Surrogate-model predictions

| Formula | Space group | Case | Method | Binding energy (positive if they attract) (N_O(0) + N_O(0) → N_O–N_O(0)) [eV] |
|---|---|---|---|---|
| cubic Y$_{2}$O$_{3}$ | Ia$\bar{3}$ | N–N complex (N$_{O}$–N$_{O}$) | ML-estimated DFT-HSE06 | 0.96 |